# Approximate values from a learned model for materials that may not exist

Formula & Space group & Theory & Average electron effective mass [m0] \\
\hline
rhombohedral B$_{2}$O$_{6}$ScY & R$\bar{3}$ & ML-DFT-r2SCAN & 2.00 \\
triclinic B$_{14}$H$_{12}$N$_{2}$O$_{4}$ & P$\bar{1}$ & ML-r²SCAN+rVV10 & 4.9 \\
tetragonal Cu$_{2}$EuF$_{8}$Na & I422 & ML-DFT-r2SCAN & 25.0 \\
triclinic AlO$_{6}$RhTe & P$\bar{1}$ & ML-DFT-r2SCAN & 1.08 \\
orthorhombic CoLiMgMn$_{2}$O$_{8}$Zn & Cmc2$_{1}$ & ML-r²SCAN+U & 1.73 \\
NaLiF2 & Pnma & ML-DFT-r2SCAN & 0.63 \\
cubic Ba$_{2}$CsH$_{11}$MgRb$_{4}$ & Fm$\bar{3}$m & ML-r²SCAN+rVV10 & 0.53 \\
tetragonal PbS$_{4}$Sr$_{3}$ & I4/mmm & ML-r²SCAN+rVV10 & 0.267 \\
Ti4O9 & C2/m & ML-r²SCAN+U & 1.97 \\
NaBiSb2O7 & C2 & ML-DFT-r2SCAN & 0.71 \\
tetragonal Al$_{2}$CaSe$_{4}$ & I422 & ML-r²SCAN+rVV10 & 0.46 \\
cubic Ag$_{3}$FO$_{4}$Se & P$\bar{4}$3m & ML-DFT-r2SCAN & 0.36 \\
orthorhombic In$_{2}$Mg$_{13}$S$_{6}$Se$_{11}$Sr & Amm2 & ML-DFT-r2SCAN & 0.32 \\
trigonal F$_{8}$NaRb$_{3}$Zn$_{2}$ & P$\bar{3}$m1 & ML-DFT-r2SCAN & 0.56 \\
monoclinic Al$_{2}$MoO$_{6}$ & C2 & ML-DFT-r2SCAN & 6.3 \\
tetragonal ISb$_{5}$Sr$_{8}$ & I$\bar{4}$ & ML-r²SCAN+rVV10 & 0.71 \\
Li2Co3NbO8 & P-31m & ML-r²SCAN+rVV10 & 1.89 \\
Li4Nb3Ni3Sb2O16 & Cm & ML-r²SCAN+U & 4.0 \\
orthorhombic InMo$_{2}$O$_{8}$Tl & Pnma & ML-r²SCAN, without spin-orbit coupling, over all directions & 3.8 \\
orthorhombic GeSr$_{2}$Te$_{4}$ & Ama2 & ML-r²SCAN+rVV10 & 0.35 \\
SrAl2HfO6 & P1 & ML-r²SCAN+U & 0.66 \\
LuAu2ScSe4 & P21/c & ML-DFT-r2SCAN & 0.90 \\
Si5H8C5IOF3 & P1 & ML-r²SCAN+rVV10 & 1.11 \\
tetragonal HgK$_{2}$Se$_{4}$Sn & I$\bar{4}$2m & ML-r²SCAN+rVV10 & 0.36 \\
orthorhombic Cl$_{4}$K$_{2}$Pb & Pbam & ML-r²SCAN+rVV10 & 0.93 \\
monoclinic As$_{2}$NaRbSn & C2/m & ML-r²SCAN+rVV10 & 0.148 \\
monoclinic Ba$_{2}$GaPSi & P2$_{1}$/m & ML-r²SCAN+rVV10 & 0.48 \\
tetragonal MnO$_{6}$RhTa & P4$_{2}$nm & ML-r²SCAN+U & 1.18 \\
monoclinic OSe$_{3}$Sn$_{2}$ & Pm & ML-r²SCAN+rVV10 & 0.30 \\
orthorhombic F$_{8}$FeK$_{6}$ & Immm & ML-r²SCAN+U & 0.61 \\
tetragonal K$_{4}$O$_{5}$Pu & I4/m & ML-DFT-r2SCAN & 18.6 \\
orthorhombic Li$_{5}$N$_{4}$Tc & Pmmn & ML-DFT-r2SCAN & 1.92 \\